O47 Si24 Tc1 (space group P1, No. 1), at a temperature of 300 K / ML-r²SCAN / median lifetime (heat carriers): 3.30 ps
SrLaScO4 (space group R-3), at 300 K / ML-r²SCAN / median lifetime (heat carriers): 8.0 ps
Al1 Ga1 O7 Sb2 Sr1 (space group Cc, No. 9), at a temperature of 300 K / ML-r²SCAN / median lifetime (heat carriers): 11.9 ps
Mg33Be2CdSb2S34 (space group Cm), at 300 K / ML-r²SCAN / median lifetime (heat carriers): 21.0 ps